compound  symmetry  functional  formation energy per atom [eV per atom]
Au5CoLa8  I-4  ML-r²SCAN  -0.6
Ga19Co2Sn18  Pnnm  ML-r2SCAN+rVV10  0.1
Au2PdSn  P42/mmc  ML-r²SCAN  -0.1
MgNi2Pt9  P4/mmm  ML-r²SCAN  -0.3